Machine-learning estimates, not calculations

According to ML-estimated r2SCAN+rVV10, Hf5Al3N(0001) [P63/mcm] deposited on CoGa(111) [Pm-3m] has a work per unit area to separate the interface into two free surfaces of 4.5 J m⁻².

According to ML-estimated r2SCAN+rVV10, Cu(111) [Fm-3m] deposited on PdCu3(111) [Pm-3m] has a work per unit area to separate the interface into two free surfaces of 3.8 J m⁻².

At the ML-estimated r2SCAN+rVV10 level, the TiAl(101)–TaN-terminated ε-Fe2N-structured Ta2N(−12−11) interface (remark: this method has passed no lab check, and failed one on pairs that react) shows a reversible work per unit area to separate the interface into two free surfaces of 3.9 J m⁻².

According to ML-estimated r2SCAN+rVV10, Li(110) [Im-3m] deposited on LiCoO2(0001) [R-3m] (remark: this method failed a lab check: work of separation) has a work per unit area to separate the interface into two free surfaces of 1.6 J m⁻².

At the ML-estimated r2SCAN+rVV10 level, PdCu3(111) [Pm-3m] deposited on TmTl(100) [Pm-3m] shows a work per unit area to separate the interface into two free surfaces of 3.1 J m⁻².

At the ML-estimated r2SCAN+rVV10 level, Pnma CoB(210) on Pm-3m PrCd(110) shows a work per unit area to separate the interface into two free surfaces of 3 J m⁻².

According to ML-estimated r2SCAN+rVV10, PdCu3(110) [Pm-3m] deposited on Gd2BiO2(101) [I4/mmm] has a work per unit area to separate the interface into two free surfaces of 1.8 J m⁻².

According to ML-estimated r2SCAN+rVV10, Re(0001) on B-ended MgB2(10−14) (aluminium diboride structure) (remark: this method has passed no lab check, and failed one on pairs that react) has a reversible work per unit area to separate the interface into two free surfaces of 3.4 J m⁻².

According to ML-estimated r2SCAN+rVV10, YbPd(111) [Pm-3m] deposited on Pt3Ge(101) [I4/mcm] has a work per unit area to separate the interface into two free surfaces of 3.2 J m⁻².

At the ML-estimated r2SCAN+rVV10 level, Cu(100) [Fm-3m] deposited on PtSn2(111) [Fm-3m] shows a work per unit area to separate the interface into two free surfaces of 1.9 J m⁻².

According to ML-estimated r2SCAN+rVV10, Cu(100) [Fm-3m] deposited on InTe(100) [Fm-3m] has a work per unit area to separate the interface into two free surfaces of 1.5 J m⁻².

At the ML-estimated r2SCAN+rVV10 level, Pm-3m ThRh3(100) on P42/mnm TaO2(100) shows a work per unit area to separate the interface into two free surfaces of 2.2 J m⁻².

According to ML-estimated r2SCAN+rVV10, V3Si(110) [Pm-3n] deposited on SrPd5(0001) [P6/mmm] has a work per unit area to separate the interface into two free surfaces of 4.8 J m⁻².

At the ML-estimated r2SCAN+rVV10 level, Zr5Te4(110) [I4/m] deposited on RuAl(110) [Pm-3m] shows a work per unit area to separate the interface into two free surfaces of 2 J m⁻².

At the ML-estimated r2SCAN+rVV10 level, Fm-3m Co(110) on Pm-3n V3Sb(110) shows a work per unit area to separate the interface into two free surfaces of 5.5 J m⁻².

According to ML-estimated r2SCAN+rVV10, Fm-3m Al(111) on Pm-3n Mo3Ge(100) has a work per unit area to separate the interface into two free surfaces of 3.9 J m⁻².

According to ML-estimated r2SCAN+rVV10, the Tl(0001)–MnP-structured NiSi(210) interface (remark: this method has passed no lab check, and failed one on pairs that react) has a reversible work per unit area to separate the interface into two free surfaces of 1.5 J m⁻².

According to ML-estimated r2SCAN+rVV10, Mo2N(001) [I41/amd] deposited on SrZrO3(010) [Pnma] (remark: this method failed a lab check: work of separation) has a work per unit area to separate the interface into two free surfaces of 2.5 J m⁻².

At the ML-estimated r2SCAN+rVV10 level, PtTe2(0001) [P-3m1] deposited on AlTi4N3(0001) [P63/mmc] shows a work per unit area to separate the interface into two free surfaces of 2.5 J m⁻².

At the ML-estimated r2SCAN+rVV10 level, WB(001) [I41/amd] deposited on Cs(100) [Im-3m] shows a work per unit area to separate the interface into two free surfaces of 0.9 J m⁻².

At the ML-estimated r2SCAN+rVV10 level, Pd2Si(11-21) [P-62m] deposited on Nb(111) [Im-3m] shows a work per unit area to separate the interface into two free surfaces of 3.8 J m⁻².

At the ML-estimated r2SCAN+rVV10 level, TiS2(0001) [P-3m1] deposited on Al4CO4(110) [Cmc21] shows a work per unit area to separate the interface into two free surfaces of 0.3 J m⁻².

At the ML-estimated r2SCAN+rVV10 level, I4/mmm ZrAl3(101) on F-43m VFeSb(110) (remark: this method failed a lab check: work of separation) shows a work per unit area to separate the interface into two free surfaces of 2.8 J m⁻².

At the ML-estimated r2SCAN+rVV10 level, Ni(111) on W5Si3(101) (W5Si3 structure) (remark: this method has passed no lab check, and failed one on pairs that react) shows a reversible work per unit area to separate the interface into two free surfaces of 4.4 J m⁻².

At the ML-estimated r2SCAN+rVV10 level, Zn(10-10) [P63/mmc] deposited on LiBr(100) [Fm-3m] (remark: this method failed a lab check: work of separation) shows a work per unit area to separate the interface into two free surfaces of 0.3 J m⁻².

At the ML-estimated r2SCAN+rVV10 level, K3Bi(0001) [P63/mmc] deposited on ZnTiO3(0001) [R-3] shows a work per unit area to separate the interface into two free surfaces of 0.9 J m⁻².

At the ML-estimated r2SCAN+rVV10 level, SrCl2(111) [Fm-3m] deposited on BaCu2Se2(001) [Pnma] shows a work per unit area to separate the interface into two free surfaces of 0.5 J m⁻².

According to ML-estimated r2SCAN+rVV10, P63/mmc Ti(10-10) on I41/amd Sn(110) has a work per unit area to separate the interface into two free surfaces of 3.2 J m⁻².

At the ML-estimated r2SCAN+rVV10 level, Zr5Te4(110) [I4/m] deposited on GdGaO3(001) [Pnma] (remark: this method failed a lab check: work of separation) shows a work per unit area to separate the interface into two free surfaces of 1.2 J m⁻².

At the ML-estimated r2SCAN+rVV10 level, Pm-3m TbZn(100) on Pnma IrGe(011) shows a work per unit area to separate the interface into two free surfaces of 3.6 J m⁻².

According to ML-estimated r2SCAN+rVV10, Fm-3m Cu(110) on Fm-3m Fe3Al(110) has a work per unit area to separate the interface into two free surfaces of 3.5 J m⁻².

At the ML-estimated r2SCAN+rVV10 level, TmTl(111) [Pm-3m] deposited on TiAl3(101) [I4/mmm] shows a work per unit area to separate the interface into two free surfaces of 2.5 J m⁻².